At the ML-r2SCAN+rVV10 level, I4/mcm W2B(101) on P63/mmc V2AlC(0001) shows an interfacial contact potential of -0.48 eV.
At the ML-DFT-r2SCAN level, OsHf15O32 in #1 shows a largest atomic magnetic moment of 1.02 μB.
At the ML-DFT-r2SCAN level, Ca2NdAlO5 in P21 (at 300 K) shows a median group velocity v_g of the heat carriers of 2.84 km/s.
At the ML-DFT-r2SCAN level, Nd2Te2Cd in #65 shows an imaginary dielectric function ε_2(633 nm) of 6.7.
According to ML-DFT-r2SCAN, Al3LuPb2O8 in #224 (absolute temperature 300 K) has a frequency at which the normalised accumulated lattice thermal conductivity reaches 50% of 59.2 1/cm.
According to ML-r2SCAN+rVV10 shifted to the HSE06 gap, Ga2SnBr8 in #12 has a ν_d of 17.2.
According to ML-DFT-r2SCAN, Ca4GeP in #123 has a longitudinal sound velocity of 5.62 km/s.
According to ML-DFT-r2SCAN, Fe6PIr5RhW2 in #65 has a bandwidth of hyperbolic dispersion of 0.000 eV.